Approximate values from a learned model for real and hypothetical materials.

With ML-HSE06 + SOC, we obtain for the Al0.5625In0.4375As/indium phosphide heterojunction, coherently strained to (001)-oriented In0.625Al0.375As (remark: this method failed a lab check) a CBM of the second layer relative to the first layer of -0.29 eV.
Calculations on the In0.1875Ga0.8125As0.25Sb0.75/GaSb0.875P0.125 heterojunction, coherently strained to (001)-oriented GaSb with ML-HSE06 + SOC (remark: this method failed a lab check) yield a CBM of the second layer relative to the first layer of 0.22 eV.
With ML-HSE06 + SOC, we obtain for the indium arsenide/AlSb0.5625As0.4375 heterojunction, coherently strained to (110)-oriented InAs (remark: this method failed a lab check) a CBM of the second layer relative to the first layer of 1.22 eV.
Calculations on the InP0.8125As0.1875/aluminum arsenide heterojunction, coherently strained to (001)-oriented MgS0.9375Te0.0625 with ML-HSE06 + SOC (remark: this method failed a lab check) yield a CBM of the second layer relative to the first layer of 0.41 eV.
Calculations on the gallium antimonide/In0.5Al0.5As0.5Sb0.5 heterojunction, coherently strained to (001)-oriented In0.75Al0.25As with ML-HSE06 + SOC (remark: this method failed a lab check) yield a CBM of the second layer relative to the first layer of -0.13 eV.
With ML-HSE06 + SOC, we obtain for the AlSb0.25As0.75/AlSb0.375As0.625 heterojunction, coherently strained to (001)-oriented InAs (remark: this method failed a lab check) a CBM of the second layer relative to the first layer of 0.11 eV.
Calculations on Al0.6875Ga0.3125Sb/Hg0.0625Mg0.9375Se on In0.5625Al0.4375As(001) with ML-HSE06 + SOC (remark: this method failed a lab check) yield a CBM of the second layer relative to the first layer of -0.35 eV.
Calculations on the In0.5Al0.5As0.9375P0.0625/Ga0.125In0.875As heterojunction, coherently strained to (001)-oriented InP with ML-HSE06 + SOC (remark: this method failed a lab check) yield a CBM of the second layer relative to the first layer of -0.70 eV.
Calculations on the indium nitride/Ga0.1875Al0.8125N heterojunction, coherently strained to (0001)-oriented GaN with ML-HSE06 + SOC (remark: this method failed a lab check) yield a CBM of the second layer relative to the first layer of 1.72 eV.
Calculations on the Ga0.6875In0.3125N/aluminum nitride heterojunction, coherently strained to (0001)-oriented GaN with ML-HSE06 + SOC (remark: this method failed a lab check) yield a CBM of the second layer relative to the first layer of 1.72 eV.
Calculations on Al0.875Ga0.125As0.4375Sb0.5625/Zn0.125Cd0.875S on InP(001) with ML-HSE06 + SOC (remark: this method failed a lab check) yield a CBM of the second layer relative to the first layer of -0.96 eV.
Calculations on the In0.5625Ga0.4375As0.5P0.5/Al0.5In0.5As heterojunction, coherently strained to (001)-oriented In0.82Al0.18As with ML-HSE06 + SOC (remark: this method failed a lab check) yield a CBM of the second layer relative to the first layer of 0.32 eV.
With ML-HSE06 + SOC, we obtain for the In0.5625Al0.4375As0.25P0.75/ZnTe0.1875Se0.8125 heterojunction, coherently strained to (110)-oriented GaP (remark: this method failed a lab check) a CBM of the second layer relative to the first layer of 0.31 eV.
With ML-HSE06 + SOC, we obtain for the Ga0.5625Al0.4375Sb/InP0.5As0.5 heterojunction, coherently strained to (001)-oriented InP (remark: this method failed a lab check) a CBM of the second layer relative to the first layer of -0.83 eV.
With ML-HSE06 + SOC, we obtain for the In0.25Ga0.75As0.25Sb0.75/Al0.6875Ga0.3125As0.3125Sb0.6875 heterojunction, coherently strained to (001)-oriented GaSb (remark: this method failed a lab check) a CBM of the second layer relative to the first layer of 0.66 eV.
With ML-HSE06 + SOC, we obtain for the In0.25Ga0.75As0.4375P0.5625/Ga0.8125Al0.1875As heterojunction, coherently strained to (001)-oriented InP (remark: this method failed a lab check) a CBM of the second layer relative to the first layer of 0.02 eV.
Calculations on the Ga0.3125In0.6875As/Hg0.3125Cd0.25Mg0.4375S0.75Se0.25 heterojunction, coherently strained to (001)-oriented InP with ML-HSE06 + SOC (remark: this method failed a lab check) yield a CBM of the second layer relative to the first layer of 0.24 eV.
Calculations on Al0.875Ga0.125As0.875P0.125/Al0.875Ga0.125As0.9375P0.0625 on Si0.25Ge0.75(001) with ML-HSE06 + SOC (remark: this method failed a lab check) yield a CBM of the second layer relative to the first layer of 0.03 eV.
Calculations on the cadmium selenide/Al0.5625Ga0.4375As0.4375Sb0.5625 heterojunction, coherently strained to (001)-oriented AlP with ML-HSE06 + SOC (remark: this method failed a lab check) yield a CBM of the second layer relative to the first layer of 0.74 eV.
Calculations on the Cd0.3125Hg0.6875Te/AlSb0.9375As0.0625 heterojunction, coherently strained to (110)-oriented AlSb with ML-HSE06 + SOC (remark: this method failed a lab check) yield a CBM of the second layer relative to the first layer of 1.10 eV.
Calculations on the Ga0.375In0.625P/Ga0.0625Al0.9375As heterojunction, coherently strained to (001)-oriented GaAs with ML-HSE06 + SOC (remark: this method failed a lab check) yield a CBM of the second layer relative to the first layer of 0.13 eV.
Calculations on the zinc oxide/In0.3125Al0.375Ga0.3125N heterojunction, coherently strained to (0001)-oriented GaN with ML-HSE06 + SOC (remark: this method failed a lab check) yield a CBM of the second layer relative to the first layer of -0.07 eV.
Calculations on the Sn0.03125Ge0.96875/silicon heterojunction, coherently strained to (110)-oriented Si with ML-HSE06 + SOC (remark: this method failed a lab check) yield a CBM of the second layer relative to the first layer of -0.05 eV.
Calculations on the In0.1875Al0.0625Ga0.75Sb/Cd0.3125Hg0.6875Te heterojunction, coherently strained to (001)-oriented CdTe with ML-HSE06 + SOC (remark: this method failed a lab check) yield a CBM of the second layer relative to the first layer of -0.35 eV.
With ML-HSE06 + SOC, we obtain for the GaSb0.3125P0.6875/Ga0.5625In0.4375P heterojunction, coherently strained to (001)-oriented In0.4375Ga0.5625P (remark: this method failed a lab check) a CBM of the second layer relative to the first layer of -0.12 eV.
With ML-HSE06 + SOC, we obtain for the gallium arsenide/Al0.4375In0.5625As heterojunction, coherently strained to (001)-oriented GaSb (remark: this method failed a lab check) a CBM of the second layer relative to the first layer of 0.36 eV.
Calculations on the In0.125Ga0.875P0.75Sb0.25/Al0.625In0.375P heterojunction, coherently strained to (001)-oriented GaAs with ML-HSE06 + SOC (remark: this method failed a lab check) yield a CBM of the second layer relative to the first layer of -0.28 eV.
With ML-HSE06 + SOC, we obtain for the gallium antimonide/Al0.125In0.875As heterojunction, coherently strained to (110)-oriented GaAs0.4375Sb0.5625 (remark: this method failed a lab check) a CBM of the second layer relative to the first layer of -0.64 eV.
With ML-HSE06 + SOC, we obtain for the GaSb0.5As0.5/gallium arsenide heterojunction, coherently strained to (110)-oriented In0.25Al0.75P (remark: this method failed a lab check) a CBM of the second layer relative to the first layer of 0.14 eV.
With ML-HSE06 + SOC, we obtain for the Ga0.125In0.875P/Mg0.375Zn0.625Se heterojunction, coherently strained to (001)-oriented Ge (remark: this method failed a lab check) a CBM of the second layer relative to the first layer of 0.36 eV.
Calculations on the In0.5625Al0.375Ga0.0625As/Al0.3125In0.6875As heterojunction, coherently strained to (001)-oriented InP with ML-HSE06 + SOC (remark: this method failed a lab check) yield a CBM of the second layer relative to the first layer of -0.09 eV.
With ML-HSE06 + SOC, we obtain for the In0.1875Ga0.8125As0.5625P0.4375/GaAs0.75P0.125Sb0.125 heterojunction, coherently strained to (001)-oriented GaAs (remark: this method failed a lab check) a CBM of the second layer relative to the first layer of -0.01 eV.